Estimates, from a fitted model

Columns: ML-estimated lattice constant a [ångströms]; ML-estimated bulk modulus [GPa]; ML-estimated formation enthalpy [eV/atom]
Hf(PdSb)2 [P-3m1] = 4.491 108 -0.69
molybdenum vanadium silicide Mo0.98V0.02Si2.067 [I4/mmm] = 3.205 209 -0.46
RhAgPdNi intermetallic [Fm-3m] = 3.684 172 0.05
MnIr2Pb intermetallic [Fm-3m] = 6.42 184 -0.08
Sc6OsRh2 intermetallic [P-62m] = 8.27 101 -0.65
barium cobalt indium sulfide Ba2CoInS5 [Pm-3m] = 7.10 46.0 -1.45
GdMn2Ni2B [P6/mmm] = 5.355 129 -0.39
GaFe3O [Pm-3m] = 3.745 181 -0.62